ML estimates for possibly hypothetical materials.

Within ML-r2SCAN+rVV10, Al₀.₈₂Ti₀.₁₈O₀.₆₄N₀.₆₄ glass (remark: a learned potential made the glass) is found to have an E_form of -2.27 eV per atom.
Within ML-r2SCAN+rVV10, Ga₅₃B₂₃N₁₄H₁₀ glass (mass density 2.152 g cm⁻³) (remark: a learned potential made the glass) is found to have an E_form of -0.03 eV per atom.
Within ML-r2SCAN+rVV10, amorphous Zr47Sn35In18 oxide (remark: a learned potential made the glass) is found to have an E_form of -2.67 eV per atom.
Within ML-r²SCAN, glassy Fe₆₄B₁₇Co₁₃C₆ (remark: a learned potential made the glass) is found to have an E_form of 0.08 eV per atom.
Within ML-r2SCAN+rVV10, amorphous Sb13Te70Se17 (remark: a learned potential made the glass) is found to have an E_form of 0.06 eV per atom.
Within ML-r2SCAN+rVV10, Si₀.₈₈La₀.₁₂O₀.₆₁N₀.₈₈ glass (remark: a learned potential made the glass) is found to have an E_form of -1.88 eV per atom.
Within ML-r2SCAN+rVV10, amorphous Ta78Sn16Zn6 oxide (remark: a learned potential made the glass) is found to have an E_form of -2.80 eV per atom.
Al₀.₅₃Y₀.₄₇O₁.₀₉N₀.₂₇ glass was studied in ML-r2SCAN+rVV10 (remark: a learned potential made the glass), where its E_form equals -3.10 eV per atom.